amorphous 57.3SrO-38.5SiO$_{2}$-4.2Al$_{2}$O$_{3}$ (mol%)
functional: ML-DFT-r2SCAN
remark: a learned potential made the glass
energy of formation: -3.19 eV per atom

amorphous 52.2Al$_{2}$O$_{3}$-24.8La$_{2}$O$_{3}$-23TiO$_{2}$ (mol%)
functional: ML-DFT-r2SCAN
remark: a learned potential made the glass
energy of formation: -3.32 eV per atom

amorphous Sb$_{19}$Ga$_{9}$S$_{58}$Se$_{14}$
functional: ML-r2SCAN+D3
remark: a learned potential made the glass
energy of formation: -0.18 eV per atom

amorphous Si70Al30 oxynitride with 38% N
functional: ML-DFT-r2SCAN
remark: a learned potential made the glass
energy of formation: -2.17 eV per atom